# A fitted model's guesses for possibly hypothetical materials

K₄Sr₂AmTa₅O₁₉ (C2/m) by ML-r2SCAN (remark: without LO-TO splitting) => highest-frequency Γ mode without LO–TO splitting 914 1/cm
KLa2Mg2Cl19 (Imm2) by ML-r²SCAN+rVV10 (remark: without LO-TO splitting) => highest-frequency Γ mode without LO–TO splitting 442 1/cm
Sr₄Sb₂Se (Pbam) by ML-r²SCAN+rVV10 (remark: without LO-TO splitting) => highest-frequency Γ mode without LO–TO splitting 181 1/cm
Sc₃TiMnP₅ (P3m1) by ML-r²SCAN+rVV10 (remark: without LO-TO splitting) => highest-frequency Γ mode without LO–TO splitting 387 1/cm